formula & symmetry & system & functional & result \\
\hline
tetragonal ScKSe4 & No. 125 & - & ML-r2SCAN+rVV10 & hole mass 0.45 m₀ \\
monoclinic Rb4CuTe4Pd3S12 & No. 15 & carriers: holes & ML-HSE06 with spin-orbit coupling where it matters, averaged at 300 K, over all directions & direction-averaged hole mass from HSE06 4.9 m₀ \\
tetragonal ScMgLiF6 & No. 102 & - & ML-r2SCAN & hole mass 5.2 m₀ \\
tetragonal strontium ferrate(VI) & No. 88 & - & ML-r2SCAN & hole mass 6.1 m₀ \\
orthorhombic CaNaCs2Cl5 & No. 36 & - & ML-r2SCAN+rVV10 & hole mass 7.6 m₀ \\
rhombohedral InAg2LiF6 & No. 146 & - & ML-r2SCAN & hole mass 15.8 m₀ \\
tetragonal Sr8As5Cl & No. 82 & - & ML-r2SCAN+rVV10 & hole mass 0.81 m₀ \\
monoclinic GaInBr3 & No. 14 & - & ML-r2SCAN+rVV10, averaged at 300 K & mean hole effective mass mh* 1.97 m₀ \\
tetragonal AuRb2F4 & No. 123 & - & ML-r2SCAN+rVV10 & hole mass 12.5 m₀ \\
monoclinic C4H4B2Br6P2 & No. 14 & - & ML-r2SCAN+rVV10 & hole mass 5.7 m₀ \\
trigonal C6H6MnN4S2 & No. 156 & - & ML-r2SCAN+rVV10 & hole mass 12.9 m₀ \\
monoclinic Cu4U4LaLi3S12 & No. 11 & - & ML-r2SCAN & hole mass 3.3 m₀ \\